| crystal | functional | remark | equilibrium contact angle [deg] |
|---|---|---|---|
| Os(0001) on GaN(10−10) (wurtzite structure) | ML-r2SCAN+rVV10 | this method failed a lab check | 109 |
| interface between Ni(111) and Mo2N(101) | ML-r2SCAN+rVV10 | this method failed a lab check | 61 |
| interface between TiAl(101) and PbWO4(001) | ML-r2SCAN+rVV10 | this method failed a lab check | 106 |
| interface between Na(110) and MoSi-terminated Mo3Si(001) | ML-r2SCAN+rVV10 | this method failed a lab check | 0 |
| interface between Re(0001) and YOF(0001) | ML-r2SCAN+rVV10 | this method failed a lab check | 145 |
| interface between Au(111) and S-terminated Ti2SC(0001) | ML-r2SCAN+rVV10 | this method failed a lab check | 89 |
| interface between Pd(111) and V-terminated SrVO3(001) | ML-r2SCAN+rVV10 | this method failed a lab check | 101 |
| interface between Ni(001) and Ta2C(01−11) | ML-r2SCAN+rVV10 | this method failed a lab check | 55 |
| interface between Rh(111) and Ta-terminated tungsten carbide-type TaN(10−11) | ML-r2SCAN+rVV10 | this method failed a lab check | 15 |
| interface between Pd(001) and rutile-type TiO2(110) | ML-r2SCAN+rVV10 | this method failed a lab check | 114 |
| interface between Re(0001) and WC-terminated W2C(110) | ML-r2SCAN+rVV10 | this method failed a lab check | 54 |
| interface between CuPd(110) and Ta2C(01−11) | ML-r2SCAN+rVV10 | this method failed a lab check | 21 |